Surrogate-model predictions

Formula  Theory  Work of separation W_sep [J m-2]
Nb3Si2 (110) (P4/mbm)/Zr3AlN (001) (Cmcm) interface  surrogate r²SCAN+rVV10  3.74